Learned estimates of DFT results for known or invented materials

ML-r2SCAN+rVV10 with HSE06 band edges gives P63/mmc Ti(10-10) on P4/nmm CaHCl(001) (remark: this method failed a lab check) an n-type SBH of 1.0 eV.
ML-r2SCAN+rVV10 with HSE06 band edges gives a NbTe2(20-1) contact on CaS(100) (remark: this method failed a lab check) an n-type SBH of 2.7 eV.
ML-r2SCAN+rVV10 with HSE06 band edges predicts that a FePt(001) contact on Ar(111) (remark: this method failed a lab check) has an n-type SBH of 4.1 eV.
ML-r2SCAN+rVV10 with HSE06 band edges gives R-3m Ti5Al2C3(0001) on F-43m CdTe(110) (remark: this method failed a lab check) an n-type SBH of -0.1 eV.